AsLiO4Sr (No. 159) by ML-r2SCAN (remark: without LO-TO splitting) -> highest-frequency Γ mode without LO–TO splitting 892 1/cm